A fitted model's guesses for real and hypothetical materials (not calculations).

Q: What does ML-evGW0 give for Mg2AgSbSe4 (space group I-42m)?
A: The estimated energy gap is 2.01 eV.